Surrogate-model predictions

According to ML-predicted HSE, the Ba–vacancy pair moving on the C sublattice in 3C-silicon carbide (2+ charge state) has a migration barrier of 5.78 eV.
At the estimated HSE level, a P-on-Al substitution complexed with a Sn-on-Al substitution (P_Al–Sn_Al) in wurtzite aluminum nitride [No. 186] shows a pairing energy (> 0 is attractive) for P_Al⁺² + Sn_Al⁺¹ -> (P_Al–Sn_Al)⁺³ of -1.01 eV.
At the ML-predicted HSE level, B on Ti's site next to interstitial N in rutile TiO2 [P42/mnm] (remark: shallow levels aren't counted) shows an E_CBM - E(+4/+3) of 2.9 eV.
At the ML-estimated HSE level, migration of the Pd interstitial in ordered zinc-blende InGaAs₂ (2+ charge state) shows a migration barrier of 0.59 eV.
At the ML-HSE level, Mg on Mo's site next to interstitial F in 2H-MoS2 [P63/mmc] shows a pairing energy (> 0 is attractive) for Mg_Mo⁰ + Fᵢ⁻¹ + h⁺ -> (Mg_Mo–Fᵢ)⁰ of 1.04 eV.
At the surrogate HSE level, the Li interstitial complexed with a native O interstitial (Liᵢ–Oᵢ) in α-aluminum oxide [No. 167] (remark: shallow levels aren't counted) shows an E(+1/−1) - E_VBM of 3.7 eV.
According to ML-predicted HSE, vanadium migration by the interstitial mechanism in LaAlO3 [R-3c] (rhombohedral, charge +2) has a migration barrier of 1.94 eV.
At the surrogate r²SCAN level, migration of the O interstitial in zinc-blende gallium antimonide (2- charge state) shows a migration barrier of 1.56 eV.
At the surrogate HSE level, a Mg-on-Zr substitution complexed with a Re-on-Zr substitution (Mg_Zr–Re_Zr) in m-zirconium dioxide (remark: shallow levels aren't counted) shows an E(−2/−3) - E_VBM of 5.11 eV.
At the ML-r²SCAN level, Hf migration by the interstitial mechanism in ZnS [F-43m] (zinc-blende, charge +1) shows a migration barrier of 1.41 eV.
At the ML-HSE level, a C-on-O substitution complexed with the H interstitial (C_O–Hᵢ) in hafnon (hafnium orthosilicate) (remark: shallow levels aren't counted) shows an E(+3/+1) - E_VBM of 2.34 eV.
At the surrogate HSE level, a Si-on-Zn substitution complexed with the Co interstitial (Si_Zn–Coᵢ) in zincite (zinc(II) oxide) shows a pairing energy (> 0 is attractive) for Si_Zn⁺² + Coᵢ⁺¹ + 2 e⁻ -> (Si_Zn–Coᵢ)⁺¹ of -0.86 eV.
According to ML-HSE, the Cr interstitial complexed with the H interstitial (Crᵢ–Hᵢ) in wurtzite beryllia [No. 186] (remark: shallow levels aren't counted) has an E(−1/−3) - E_VBM of 9.12 eV.
At the estimated HSE level, a Mn-on-In substitution complexed with a Na-on-In substitution (Mn_In–Na_In) in bixbyite indium(III) oxide [No. 206] (remark: shallow levels aren't counted) shows an E_CBM - E(0/−1) of 1.3 eV.
At the estimated r²SCAN level, migration of the Co interstitial in bixbyite scandia (neutral charge state) shows a migration barrier of 0.97 eV.
According to ML-predicted HSE, a C-on-N substitution complexed with a Ca-on-Ga substitution (C_N–Ca_Ga) in wurtzite gallium(III) nitride (remark: shallow levels aren't counted) has an E_CBM - E(+2/0) of 2.4 eV.
At the ML-HSE level, a B-on-Ge substitution complexed with a N-on-O substitution (B_Ge–N_O) in hexagonal germania (remark: shallow levels aren't counted) shows an E_CBM - E(0/−1) of 2.43 eV.
According to surrogate HSE, a N-on-O substitution complexed with the Ni interstitial (N_O–Niᵢ) in monoclinic gallium(III) oxide has a pairing energy (> 0 is attractive) for N_O⁰ + Niᵢ⁺² -> (N_O–Niᵢ)⁺² of 0.25 eV.
According to surrogate HSE, the Cu interstitial complexed with the H interstitial (Cuᵢ–Hᵢ) in monoclinic hafnia (remark: shallow levels aren't counted) has an E(0/−2) - E_VBM of 5.2 eV.
At the ML-predicted HSE level, a single vacancy complexed with the K interstitial (V_C–Kᵢ) in carbon [No. 227] shows a pairing energy (> 0 is attractive) for V_C⁰ + Kᵢ⁺¹ -> (V_C–Kᵢ)⁺¹ of 3.37 eV.
According to estimated HSE, a C-on-Mg substitution complexed with a Ga-on-Mg substitution (C_Mg–Ga_Mg) in periclase (magnesia) has a pairing energy (> 0 is attractive) for C_Mg⁺² + Ga_Mg⁺¹ -> (C_Mg–Ga_Mg)⁺³ of -0.1 eV.
At the surrogate HSE level, substitutional Cu complexed with substitutional Te (Cu_Si–Te_Si) in c-silicon shows a pairing energy (> 0 is attractive) for Cu_Si⁻¹ + Te_Si⁰ -> (Cu_Si–Te_Si)⁻¹ of 2.26 eV.
At the estimated HSE level, a P-on-Sn substitution complexed with a Te-on-O substitution (P_Sn–Te_O) in tetragonal stannous oxide shows a pairing energy (> 0 is attractive) for P_Sn⁺¹ + Te_O⁰ -> (P_Sn–Te_O)⁺¹ of 0.56 eV.
According to surrogate HSE, migration of the P interstitial in orthorhombic disilicon dinitride oxide (5+ charge state) has a migration barrier of 2.18 eV.
At the ML-predicted HSE level, migration of the Zr interstitial in zinc-blende cadmium telluride (4+ charge state) shows a migration barrier of 1.56 eV.
According to estimated HSE, a F-on-O substitution complexed with the K interstitial (F_O–Kᵢ) in low quartz (silicon dioxide) has a pairing energy (> 0 is attractive) for F_O⁻¹ + Kᵢ⁻¹ -> (F_O–Kᵢ)⁻² of 0 eV.
At the surrogate HSE level, a Cl-on-O substitution complexed with a Ga-on-O substitution (Cl_O–Ga_O) in rutile stannic oxide [No. 136] (remark: shallow levels aren't counted) shows an E(+6/+4) - E_VBM of 0.79 eV.
At the ML-predicted HSE level, substitutional Ga complexed with the Cl interstitial (Ga_Ge–Clᵢ) in diamond-cubic germanium [No. 227] shows a pairing energy (> 0 is attractive) for neutral pair from neutral constituents of 1.32 eV.
At the ML-estimated HSE level, an Ag-on-Hf substitution complexed with a W-on-Hf substitution (Ag_Hf–W_Hf) in HZO [No. 7] (long-range-ordered alloy) shows a pairing energy (> 0 is attractive) for Ag_Hf⁻³ + W_Hf⁰ -> (Ag_Hf–W_Hf)⁻³ of 0.17 eV.
At the ML-predicted HSE level, a P-on-Y substitution complexed with a Sc-on-Y substitution (P_Y–Sc_Y) in cubic yttria [No. 206] shows a pairing energy (> 0 is attractive) for P_Y⁻² + Sc_Y⁰ -> (P_Y–Sc_Y)⁻² of 0.36 eV.
At the ML-predicted HSE level, a S-on-As substitution complexed with the Co interstitial (S_As–Coᵢ) in zinc-blende gallium(III) arsenide (remark: shallow levels aren't counted) shows an E(+2/0) - E_VBM of 1.15 eV.
According to ML-estimated r²SCAN, Ca migration by the interstitial mechanism in BAs [F-43m] (zinc-blende, charge +2) has a migration barrier of 1.94 eV.